tetragonal CuBSe2 (101) grown on cubic lead sulfide (100), fit 2 by ML-r2SCAN+rVV10 with HSE06 band edges → VBO (film − the substrate) 0.0 eV
Pnma SrIn2O4(100) on P-3m1 SnSe2(0001) by ML-r2SCAN+rVV10 (remark: this method failed a lab check) → W_sep 0.6 J m-2
H9C8Cl2O4F (space group P-1) by ML-r2SCAN+rVV10 → electron effective mass m* 6 m_0
CuMg4Ta2O10 (space group P1) by ML-HSE06 → estimated E_gap 3.4 eV